Surrogate-model predictions

According to surrogate r2SCAN+rVV10, orthorhombic NiFe₂O₄(100) [spinel (110)]/cubic RbGeI₃(110) has a work of separation of 0.6 J/m².
According to surrogate r2SCAN+rVV10, Bi(0001) on Y-ended YB2(11−21) (aluminium diboride structure) (remark: this method has passed no lab check, and failed one on pairs that react) has a work of separation of 1.29 J/m².
According to surrogate r2SCAN+rVV10, hexagonal NdGa₂(0001)/SiO₂(110) (I4̄2d) (remark: this method failed a lab check: work of separation) has a work of separation of 2.63 J/m².
According to surrogate r2SCAN+rVV10, Cd(0001)/rutile-type GeO₂(100) (remark: this method failed a lab check: a work of adhesion's change between two substrates) has a work of separation of 0.53 J/m².
At the surrogate r2SCAN+rVV10 level, orthorhombic SrHfO₃(001)/ilmenite-type CaSnO₃(101̄4) shows a work of separation of 2.11 J/m².
According to surrogate r2SCAN+rVV10, R-3m AgScO2(01-12) on P-4m2 CdZnTe2(001) [zincblende (100)] has a work of separation of 0.7 J/m².
According to surrogate r2SCAN+rVV10, Pm-3m FeNi3(111) on I4/mmm TiGa3(101) has a work of separation of 3.63 J/m².
At the surrogate r2SCAN+rVV10 level, cubic TaN(100)/hcp Lu(0001) shows a work of separation of 3.13 J/m².
According to surrogate r2SCAN+rVV10, P42/ncm AuI(001) on R-3m Cs2O(0001) has a work of separation of 0.31 J/m².
At the surrogate r2SCAN+rVV10 level, Re(0001) on WB(110) (α-MoB structure) (remark: this method has passed no lab check, and failed one on pairs that react) shows a work of separation of 4.53 J/m².
At the surrogate r2SCAN+rVV10 level, cubic Pd₁₆S₇(110)/rhombohedral RbSmS₂(101̄4) (remark: this method failed a lab check: work of separation) shows a work of separation of 1.22 J/m².
At the surrogate r2SCAN+rVV10 level, hexagonal MgB₂(101̄0)/cubic Mg₂Sn(111) (remark: this method failed a lab check: work of separation) shows a work of separation of 1.7 J/m².